RhBr3 displays an ML-estimated formation enthalpy of -0.54 eV/atom.
F2Zr displays an ML-estimated formation enthalpy of -3.3 eV/atom.
FeH8NO8 displays an ML-estimated formation enthalpy of -0.9 eV/atom.
CrCo2Ge displays an ML-estimated formation enthalpy of -0.21 eV/atom.
Bi3VO7 displays an ML-estimated formation enthalpy of -1.7 eV/atom.